These calculated values have been blurred a little, so none is exact

Crystal, Symmetry, Case, Method, Remark, Result
polar orthorhombic HfO2, "Pca21, No. 29", F(O)–Vac(Hf) complex, approximate HSE06, F_O–v_Hf(-5) may not be converged; F_O–v_Hf can rearrange into a lower defect; v_Hf(-4) may not be converged; v_Hf can rearrange into a lower defect, E_bind for F(O)⁻ + Vac(Hf)⁴⁻ -> (F(O)–Vac(Hf))⁵⁻ (energy cost of separating the pair) 1.07 eV
InGaZnO4, "P2/m, No. 10", "interstitial vanadium diffusion, ordered crystalline, charge state +4, unpaired electrons: 1", approximate r2SCAN, "In r2SCAN a form with the displaced host atom further from the guest, or the host further rearranged, lies up to 0.4 eV below the lowest compact form", E_mig along [0 1 0] 1.19 eV
sapphire (Al2O3), -, Ga(Al)–Zn(Al) complex, approximate HSE06, -, E_bind for Ga(Al)⁰ + Zn(Al)⁰ -> (Ga(Al)–Zn(Al))⁰ (energy cost of separating the pair) 0.22 eV
2H-WS2, P63/mmc, O on S's site next to a vacancy of W, approximate HSE06, -, E_bind for O(S)⁰ + Vac(W)⁰ -> (O(S)–Vac(W))⁰ (energy cost of separating the pair) 0.6 eV
wurtzite GaN, P63mc, Ge on Ga's site next to Li on Ga's site, approximate HSE06, -, E_bind for Ge(Ga)⁺ + Li(Ga)²⁻ -> (Ge(Ga)–Li(Ga))⁻ (energy cost of separating the pair) 0.74 eV
HfZrO4, "Pc, No. 7", "W(Hf)–Vac(Zr) complex, ordered alloy structure", approximate HSE06, a level of W_Hf–v_Zr may be missing, triple acceptor level (2-/3-) above Ev 3.39 eV
HfSiO4, I41/amd, Si on Hf's site next to Y on Hf's site, approximate HSE06, the host may rearrange around Si_Hf–Y_Hf(+1), donor level (+/0) above Ev 0.33 eV
α-quartz SiO2, -, P(Si)–H(i) complex, approximate HSE06, -, E_bind for neutral pair from neutral constituents (energy cost of separating the pair) 3.36 eV
MoS2, P63/mmc, "Cl migration by the interstitial mechanism, bulk 2H, charge -1", approximate HSE06, "r2SCAN's barrier changed by -0.26 eV from the smaller supercell to the larger, so it may not be converged in the cell's size", ΔEm for migration in the (0 0 1) plane 1.23 eV
4H-SiC, -, Si(C)–Si(C) complex, approximate HSE06, -, donor level (+/0) above Ev 1.26 eV
β-Ga2O3, C2/m, Hf on Ga's site next to Ti on Ga's site, approximate HSE06, -, double donor level (2+/+) above Ev 3.14 eV
InP, F-43m, "H migration by the interstitial mechanism, zinc-blende, charge +1", approximate HSE06, -, barrier to long-range migration in three dimensions 0.76 eV
wurtzite AlN, P63mc, Hf on Al's site next to Zr on Al's site, approximate HSE06, -, E_bind for neutral pair from neutral constituents (energy cost of separating the pair) 2.05 eV
β-Si3N4, -, Mg(Si)–Ti(Si) complex, approximate HSE06, -, E_bind for Mg(Si)⁻ + Ti(Si)⁰ -> (Mg(Si)–Ti(Si))⁻ (energy cost of separating the pair) 0.36 eV
TiO2, I41/amd, "Hf migration by the interstitial mechanism, anatase, charge +4", approximate HSE06, -, barrier to long-range migration in three dimensions 1.9 eV